TaK₂GeSbO₈ (space group I4̄3m), (110) slab | ML-r2SCAN | ionization energy 6.1 eV
Lu₂NaRbO₄ (space group P6̄m2), Lu-on-Na antisite | ML-r2SCAN with HSE06 band edges (remark: further charges may be stable) | transition level above valence band (+1/0) 5.0 eV
Zr(0001)/Ni₂Si(100) stack | ML-r2SCAN+rVV10 (remark: this method failed a lab check) | work of separation 4.3 J/m²
Sr5Pt2Cu2 (space group Cmce) | ML-r2SCAN | plasma frequency 2.1 eV
Re₃Ru on top of a-Al₂O₃, with 4.5 O/nm² at the interface | ML-r2SCAN (remark: a learned potential made the glass; this method failed a lab check) | effective work function 4.9 eV
Ir₅Sc₈Ca (space group C2/m), (201) slab | ML-r2SCAN | work function 2.9 eV
W₂NbZr₃Pr₂C₂ (space group P4/nmm) | ML-r2SCAN | energy of formation -0.3 eV/atom
AlGeTe (space group R3̄m), (101̄1) slab | ML-r2SCAN | surface energy 0.6 J/m2
CoWO₇Se (space group Cm), (201̄) slab, from the bulk band edges | ML-HSE06 | ionization energy 8.8 eV
Ga₃La₁₀As₃ (space group P6̄2m) | ML-r2SCAN | predicted band gap 0.0 eV
largely disordered La on amorphous Al2O3 | ML-r2SCAN (remark: a learned potential made the glass) | unrelaxed work of separation 3.7 J/m²
PdRhTe3 (space group R-3) | ML-r2SCAN | energy of formation -0.3 eV/atom
Ti2N on AlP(001) | ML-r2SCAN with HSE06 band edges (remark: this method failed a lab check) | electron barrier 0.6 eV
AlN(0001̄) with a Ta₅Si₃ overlayer | ML-r2SCAN with HSE06 band edges (remark: this method failed a lab check) | electron barrier 2.4 eV
Al₆Pd₂Cu₄Th (space group P1) | ML-r2SCAN+rVV10 | predicted band gap 0.0 eV
VAlY₂O₆ (space group P2₁/c) | ML-HSE06 | electronic permittivity 4.1
BiSiTe3 (space group R-3), Al on Te's site | ML-HSE06 (remark: further charges may be stable) | transition level above valence band (0/-1) 0.4 eV
CuCdGaS3 (space group Cm), Mg on Ga's site | ML-r2SCAN with HSE06 band edges (remark: further charges may be stable) | transition level above valence band (0/-1) 0.1 eV
melt-quenched amorphous 48.1In₂O₃-35.6SnO₂-16.3ZnO (mol%) | ML-r2SCAN+rVV10 (remark: a learned potential made the glass) | Young's modulus 112 GPa
Ba3Ga3TaSi2O14 (space group P321) | ML-r2SCAN | static permittivity 12
SnBe₂SiAs₄ (space group I4̄) | ML-HSE06 | predicted band gap 1.3 eV
P4̄m2 InGaSb₂(100) [zincblende (110)]/I4̄2d MgGeP₂(001) heterojunction | ML-r2SCAN+rVV10 with HSE06 band edges | valence offset (film less substrate) 0.8 eV
monolayer MoSe2 on VTe2 | ML-r2SCAN+rVV10 | unrelaxed work of separation 0.3 J/m²
InPt₂Zn (space group Fm3̄m) | ML-r2SCAN | predicted band gap 0.0 eV